Estimated by a model fitted to DFT

At the ML-predicted r2SCAN meta-GGA level, N migration by the vacancy mechanism in HfO2 (P21/c) (monoclinic, on O's site, paired with a vacancy of O, charge +3) shows a migration barrier of 2.03 eV. According to ML-estimated r2SCAN meta-GGA, Si migration by the vacancy mechanism in TaC (Fm-3m) (rock-salt, on Ta's site, paired with a vacancy of Ta) has a migration barrier of 4.79 eV. According to ML-r2SCAN meta-GGA, interstitial Ca diffusion in cuprite red copper oxide (q = +2) has a migration barrier of 0.33 eV. According to ML-HSE06 hybrid DFT, Si migration by the interstitial mechanism in LaAlO3 (R-3c) (rhombohedral, charge +2) has a migration barrier of 1.91 eV. According to ML-r2SCAN meta-GGA, interstitial N diffusion in wurtzite zinc monoxide (q = 0) has a migration barrier of 1.78 eV. At the ML-predicted HSE06 hybrid DFT level, interstitial Na diffusion in rhombohedral yttrium oxide fluoride (q = +1) shows a migration barrier of 1.88 eV. According to ML-estimated HSE06 hybrid DFT, interstitial Ta diffusion in zinc-blende gallium monoarsenide (q = +1) has a migration barrier of 1.66 eV. According to ML-r2SCAN meta-GGA, migration of the Cu_Zn–Vac_Zn pair in zinc-blende ZnTe (q = -3) has a migration barrier of 1.39 eV. At the ML-predicted r2SCAN meta-GGA level, migration of the P_Ga–Vac_Ga pair in wurtzite gallium mononitride (q = -1) shows a migration barrier of 3.7 eV. At the ML-HSE06 hybrid DFT level, interstitial Hf diffusion in zinc-blende boron monoarsenide (q = 0) shows a migration barrier of 2.6 eV. According to ML-estimated r2SCAN meta-GGA, interstitial C diffusion in monoclinic zirconium(IV) oxide (q = +2) has a migration barrier of 1.55 eV. At the ML-estimated r2SCAN meta-GGA level, Zr migration by the interstitial mechanism in CaF2 (Fm-3m) (fluorite-type, charge +2) shows a migration barrier of 1.89 eV. According to ML-r2SCAN meta-GGA, Cd migration by the interstitial mechanism in WS2 (P63/mmc) (bulk 2H, charge +2) has a migration barrier of 0.86 eV. At the surrogate HSE06 hybrid DFT level, interstitial Ta diffusion in hexagonal lanthanum sesquioxide (q = +1) shows a migration barrier of 1.59 eV. At the surrogate r2SCAN meta-GGA level, migration of the Li_Al–Vac_Al pair in zinc-blende aluminium arsenide (q = -5) shows a migration barrier of 1.73 eV. At the ML-predicted r2SCAN meta-GGA level, Pt migration by the interstitial mechanism in SnO2 (P42/mnm) (rutile, charge +1) shows a migration barrier of 0.64 eV. According to ML-predicted r2SCAN meta-GGA, N migration by the interstitial mechanism in SrTiO3 (I4/mcm) (tetragonal, charge +1) has a migration barrier of 1.1 eV. According to estimated r2SCAN meta-GGA, interstitial Fe diffusion in rutile titanium(IV) oxide (q = +1) has a migration barrier of 0.65 eV. According to estimated r2SCAN meta-GGA, Fe migration by the vacancy mechanism in SiC (P63mc) (4H, on Si's site, paired with a vacancy of Si, charge 0) has a migration barrier of 4.75 eV. At the ML-estimated r2SCAN meta-GGA level, Pt migration by the interstitial mechanism in GaSb (F-43m) (zinc-blende, charge +1) shows a migration barrier of 0.38 eV. According to surrogate r2SCAN meta-GGA, interstitial He diffusion in zinc-blende cadmium(II) telluride (q = 0) has a migration barrier of 0.56 eV. According to surrogate r2SCAN meta-GGA, interstitial Ti diffusion in rock-salt magnesium monoxide (q = 0) has a migration barrier of 0.77 eV. At the ML-HSE06 hybrid DFT level, migration of the Ga_N–Vac_N pair in wurtzite aluminium nitride (q = +1) shows a migration barrier of 4.34 eV. According to ML-estimated r2SCAN meta-GGA, migration of the Pd_Pt–Vac_Pt pair in fcc platinum has a migration barrier of 1.45 eV.